Estimates, from a fitted model

# ML-estimated electrical resistivity [μΩ cm]; ML-estimated formation enthalpy [eV/atom]
As1 Cu1 Y1: 75 -1.0
LaBi5Pt: 102 -0.50
B1 Ge1 Lu1 Ni1: 50.0 -0.69
Bi3 La1 V1: 108 -0.53
Hf6 La2 Ru1: 136 -0.21
C4 Hf1 Ho1 Nb1 Zr1: 60 -0.9
C1 Fe1 Gd1 (P4₂/mmc, No. 131): 188 -0.34
P6/mmm AgV6Al6: 92 -0.26
EuAuSb₀.₂Sn₀.₈: 124 -0.8
In1 Pt2 Se1: 90 -0.47
Al4 Y1: 30.0 -0.36
B4 Ce1 Sn1 (P6̄m2, No. 187): 47.4 -0.54
TbCoPO: 143 -2.1
Ce₀.₉₈Pr₀.₀₂Cd₀.₇Sb₂: 155 -0.8
Ba1 In1 Rh1: 81 -0.51
Sn2 Sr3: 168 -0.68